formula, theory, remark, estimated Tauc gap [eV]
amorphous Ge22Se31Te47, ML-r²SCAN with HSE06's shift, a learned potential made the glass; this method failed a lab check, 0.9
"a-Hf–Ga–Ta–O (16.7 at.% Hf, 10.9 at.% Ga, 6.5 at.% Ta and 65.9 at.% O)", ML-r²SCAN with HSE06's shift, a learned potential made the glass; this method failed a lab check, 5.0
"a-Al–Zr–Y–La–O–N (25.5 at.% Al, 9.9 at.% Zr, 5.2 at.% Y, 2.6 at.% La, 30.7 at.% O and 26.1 at.% N)", ML-r²SCAN with HSE06's shift, a learned potential made the glass; this method failed a lab check, 3.7
amorphous Si57Zr31W12 oxide, ML-r²SCAN with HSE06's shift, a learned potential made the glass; this method failed a lab check, 4.8
"a-Ta–K–B–O (25.8 at.% Ta, 2.8 at.% K, 2.2 at.% B and 69.2 at.% O)", ML-r²SCAN with HSE06's shift, a learned potential made the glass; this method failed a lab check, 4.7
"a-Al–Zr–Si–Hf–O–N (17.5 at.% Al, 13.6 at.% Zr, 7.2 at.% Si, 1.6 at.% Hf, 38.5 at.% O and 21.6 at.% N)", ML-r²SCAN with HSE06's shift, a learned potential made the glass; this method failed a lab check, 3.8
amorphous TaInAg alloy (atomic ratio Ta:In:Ag = 54:28:18), ML-r²SCAN with HSE06's shift, a learned potential made the glass; this method failed a lab check, 2.3
"a-Si–Ta–O (28.4 at.% Si, 4.2 at.% Ta and 67.4 at.% O)", ML-r²SCAN with HSE06's shift, a learned potential made the glass; this method failed a lab check, 5.8
"a-In–Y–P–O (20.1 at.% In, 10 at.% Y, 7.1 at.% P and 62.8 at.% O)", ML-r²SCAN with HSE06's shift, a learned potential made the glass; this method failed a lab check, 3.5
amorphous Si93B7 oxynitride with 39% N, ML-r²SCAN with HSE06's shift, a learned potential made the glass; this method failed a lab check, 5.3
a-TiSiTe (atomic ratio Ti:Si:Te = 30:43:27), ML-r²SCAN with HSE06's shift, a learned potential made the glass; this method failed a lab check, 1.7
"a-Al–Bi–O (31.2 at.% Al, 8.8 at.% Bi and 60 at.% O)", ML-r²SCAN with HSE06's shift, a learned potential made the glass; this method failed a lab check, 4.2
amorphous Sr57Hf43 oxide, ML-r²SCAN with HSE06's shift, a learned potential made the glass; this method failed a lab check, 5.1
"a-Zr–Si–O–N (24.8 at.% Zr, 11.7 at.% Si, 45.2 at.% O and 18.4 at.% N)", ML-r²SCAN with HSE06's shift, a learned potential made the glass; this method failed a lab check, 3.7
a-AlSiTe (atomic ratio Al:Si:Te = 38:11:51), ML-r²SCAN with HSE06's shift, a learned potential made the glass; this method failed a lab check, 1.5
"a-Zn–Si–Ga–O (22 at.% Zn, 10.2 at.% Si, 10.2 at.% Ga and 57.6 at.% O)", ML-r²SCAN with HSE06's shift, a learned potential made the glass; this method failed a lab check, 3.4
"a-Si–Mg–O (20.6 at.% Si, 19 at.% Mg and 60.3 at.% O)", ML-r²SCAN with HSE06's shift, a learned potential made the glass; this method failed a lab check, 5.9
melt-quenched amorphous Fe15Ga7Te44Se34, ML-r²SCAN with HSE06's shift, a learned potential made the glass; this method failed a lab check, 0.8
"a-Si–Ca–Y–O–N (28.8 at.% Si, 6.8 at.% Ca, 4.4 at.% Y, 37.8 at.% O and 22.2 at.% N)", ML-r²SCAN with HSE06's shift, a learned potential made the glass; this method failed a lab check, 5.1
amorphous Al73Nb18H9 oxynitride with 6% N, ML-r²SCAN with HSE06's shift, a learned potential made the glass; this method failed a lab check, 4.2
"a-Si–Al–O–N (23.7 at.% Si, 17.1 at.% Al, 31.4 at.% O and 27.8 at.% N)", ML-r²SCAN with HSE06's shift, a learned potential made the glass; this method failed a lab check, 5.1
a-P3Te7, ML-r²SCAN with HSE06's shift, a learned potential made the glass; this method failed a lab check, 0.6
"a-Si–K–B–Na–O (17.6 at.% Si, 16.7 at.% K, 7.5 at.% B, 2.2 at.% Na and 55.9 at.% O)", ML-r²SCAN with HSE06's shift, a learned potential made the glass; this method failed a lab check, 5.8
amorphous Si57Al30Y13 oxynitride with 10% N, ML-r²SCAN with HSE06's shift, a learned potential made the glass; this method failed a lab check, 5.8
amorphous La43Zr36Hf21 oxynitride with 50% N, ML-r²SCAN with HSE06's shift, a learned potential made the glass; this method failed a lab check, 3.0
"a-Mg–Si–O–N (22.3 at.% Mg, 20.6 at.% Si, 43.9 at.% O and 13.1 at.% N)", ML-r²SCAN with HSE06's shift, a learned potential made the glass; this method failed a lab check, 5.1
amorphous Ge53Sn22Se25, ML-r²SCAN with HSE06's shift, a learned potential made the glass; this method failed a lab check, 0.3
"a-Al–Sn–Mg–O (30.6 at.% Al, 5.2 at.% Sn, 4 at.% Mg and 60.2 at.% O)", ML-r²SCAN with HSE06's shift, a learned potential made the glass; this method failed a lab check, 4.2
"a-Sn–Al–Ge–O (21.9 at.% Sn, 8.7 at.% Al, 4.2 at.% Ge and 65.2 at.% O)", ML-r²SCAN with HSE06's shift, a learned potential made the glass; this method failed a lab check, 2.7
a-InGeTe (atomic ratio In:Ge:Te = 28:13:59), ML-r²SCAN with HSE06's shift, a learned potential made the glass; this method failed a lab check, 0.7
"a-Hf–Y–Ta–O (18.6 at.% Hf, 11.4 at.% Y, 4.5 at.% Ta and 65.5 at.% O)", ML-r²SCAN with HSE06's shift, a learned potential made the glass; this method failed a lab check, 5.2
a-SiAsSe (atomic ratio Si:As:Se = 26:26:48), ML-r²SCAN with HSE06's shift, a learned potential made the glass; this method failed a lab check, 2.0